Output of a DFT surrogate for real and hypothetical materials (not calculations):

According to ML-r²SCAN, Ba2Sc2Si2O (space group #139) has a reflectance at a wavelength of 633 nm of 38 %. According to ML-r²SCAN, URuAl (space group P63/mmc) has a reflectance at a wavelength of 633 nm of 59 %. According to ML-r²SCAN, Y5Zn2Fe17Pd7 (space group #166) has a reflectance at a wavelength of 633 nm of 58 %. At the ML-r²SCAN level, eta-carbide Mo4Ni2C shows a reflectance at a wavelength of 633 nm of 61 %. At the ML-r²SCAN level, CaY2Ag3 (space group #164) shows a reflectance at a wavelength of 633 nm of 54 %. According to ML-r²SCAN, Ca5Hf5Ni6Sn2Rh6 (space group #121) has a reflectance at a wavelength of 633 nm of 51 %. According to ML-r²SCAN, Ta4AuSnC2 (space group #187) has a reflectance at a wavelength of 633 nm of 55 %. At the ML-r²SCAN level, CaRhB3 (space group #65) shows a reflectance at a wavelength of 633 nm of 48 %. According to ML-r²SCAN, Mg2RhCd2 (space group #99) has a reflectance at a wavelength of 633 nm of 67 %. According to ML-r²SCAN, SrAl3 (space group #47) has a reflectance at a wavelength of 633 nm of 61 %. According to ML-r²SCAN, CuZrAg2 (space group #225) has a reflectance at a wavelength of 633 nm of 51 %. At the ML-r²SCAN level, ordered CuGa0.5Al0.5 (space group #59) shows a reflectance at a wavelength of 633 nm of 69 %. At the ML-r²SCAN level, LaYMg4 (space group F-43m) shows a reflectance at a wavelength of 633 nm of 60 %. At the ML-r²SCAN level, La3Mg3Pd2Ni (space group #189) shows a reflectance at a wavelength of 633 nm of 60 %. According to ML-r²SCAN, Rh5In4Mn (space group #123) has a reflectance at a wavelength of 633 nm of 52 %. At the ML-r²SCAN level, EuNi2Si2 (space group #139) shows a reflectance at a wavelength of 633 nm of 50 %. According to ML-r²SCAN, Mg2CoIn3 (space group P1) has a reflectance at a wavelength of 633 nm of 65 %. According to ML-r²SCAN, YCoAs2 (space group #129) has a reflectance at a wavelength of 633 nm of 54 %. According to ML-r²SCAN, Sc3Zn2Ni5Ag3Pt4 (space group #160) has a reflectance at a wavelength of 633 nm of 60 %. According to ML-r²SCAN, Ac5Pr5Co6C2 (space group #10) has a reflectance at a wavelength of 633 nm of 54 %. At the ML-r²SCAN level, CoNi2Zn4 (space group #166) shows a reflectance at a wavelength of 633 nm of 65 %. According to ML-r²SCAN, Sr2GeMo4As3Pt2Rh6 (space group #123) has a reflectance at a wavelength of 633 nm of 55 %. At the ML-r2SCAN+rVV10 level, In2Sc3Te6 (space group #155) shows a reflectance at a wavelength of 633 nm of 41 %. According to ML-r²SCAN, Zn3Rh2Ag2 (space group #65) has a reflectance at a wavelength of 633 nm of 61 %.